# Estimates from a network trained on simulations

We ran ML-r²SCAN on the a-SiO2/cesium oxide/a-HfO2 heterostructure with an interlayer cation sheet density of 3.6×10¹⁴ cm⁻² (remark: a learned potential made the glass; this method failed a lab check; the HfO2 is largely crystalline) and found that its threshold-voltage change (ΔVTH) is -2.185 V. We ran ML-r²SCAN on amorphous SiO2/HfO2 with a mixed-oxide dipole layer (75% Nb, 25% V) (remark: a learned potential made the glass; this method failed a lab check; the HfO2 is largely crystalline) and found that its threshold-voltage change (ΔVTH) is -0.276 V. We ran ML-r²SCAN on amorphous SiO2/HfO2 with a mixed-oxide dipole layer (50% Nb, 50% La) (remark: a learned potential made the glass; this method failed a lab check; the HfO2 is largely crystalline) and found that its threshold-voltage change (ΔVTH) is -0.374 V. We ran ML-r²SCAN on amorphous SiO2/HfO2 with a mixed-oxide dipole layer (75% Lu, 25% Gd) (remark: a learned potential made the glass; this method failed a lab check; the HfO2 is largely crystalline) and found that its threshold-voltage change (ΔVTH) is -0.292 V. When amorphous SiO2/HfO2 with a mixed-oxide dipole layer (75% Po, 25% Pm) is calculated with ML-r²SCAN (remark: a learned potential made the glass; this method failed a lab check; the HfO2 is largely crystalline), the threshold-voltage change (ΔVTH) is -0.795 V. We ran ML-r²SCAN on amorphous SiO2/HfO2 with a mixed-oxide dipole layer (75% Be, 25% Mg) (remark: a learned potential made the glass; this method failed a lab check; the HfO2 is largely crystalline) and found that its threshold-voltage change (ΔVTH) is -0.029 V. We ran ML-r²SCAN on amorphous SiO2/HfO2 with an oxide layer of 50% Be and 50% Sn (remark: a learned potential made the glass; this method failed a lab check; the HfO2 is largely crystalline) and found that its threshold-voltage change (ΔVTH) is 0.024 V. We ran ML-r²SCAN on amorphous SiO2/HfO2 with an oxide layer of Bi, at 3.6×10¹⁴ cations/cm² (remark: a learned potential made the glass; this method failed a lab check; the HfO2 is largely crystalline) and found that its threshold-voltage change (ΔVTH) is -0.719 V. We ran ML-r²SCAN on amorphous SiO2/HfO2 with a mixed-oxide dipole layer (75% Ho, 25% Ge) (remark: a learned potential made the glass; this method failed a lab check; the HfO2 is largely crystalline) and found that its threshold-voltage change (ΔVTH) is -0.285 V. We ran ML-r²SCAN on amorphous SiO2/HfO2 with a mixed-oxide dipole layer (75% Sn, 25% Eu) (remark: a learned potential made the glass; this method failed a lab check; the HfO2 is largely crystalline) and found that its threshold-voltage change (ΔVTH) is -0.118 V. When amorphous SiO2/HfO2 with an oxide layer of 50% Mo and 50% Pm is calculated with ML-r²SCAN (remark: a learned potential made the glass; this method failed a lab check; the HfO2 is largely crystalline), the threshold-voltage change (ΔVTH) is -0.354 V. We ran ML-r²SCAN on amorphous SiO2/HfO2 with a mixed-oxide dipole layer (75% Ca, 25% Li) (remark: a learned potential made the glass; this method failed a lab check; the HfO2 is largely crystalline) and found that its threshold-voltage change (ΔVTH) is -0.874 V. When an amorphous SiO2/HfO2 gate stack with 3.6×10¹⁴ cations/cm² in its 50% Ge–50% Sc oxide dipole layer is calculated with ML-r²SCAN (remark: a learned potential made the glass; this method failed a lab check; the HfO2 is largely crystalline), the threshold-voltage change (ΔVTH) is -0.090 V. We ran ML-r²SCAN on amorphous SiO2/HfO2 with a mixed-oxide dipole layer (50% Mo, 50% Pr) (remark: a learned potential made the glass; this method failed a lab check; the HfO2 is largely crystalline) and found that its threshold-voltage change (ΔVTH) is -0.401 V. We ran ML-r²SCAN on amorphous SiO2/HfO2 with a mixed-oxide dipole layer (75% Dy, 25% Lu) (remark: a learned potential made the glass; this method failed a lab check; the HfO2 is largely crystalline) and found that its threshold-voltage change (ΔVTH) is -0.346 V. We ran ML-r²SCAN on amorphous SiO2/HfO2 with an oxide layer of 75% Dy and 25% Bi (remark: a learned potential made the glass; this method failed a lab check; the HfO2 is largely crystalline) and found that its threshold-voltage change (ΔVTH) is -0.522 V.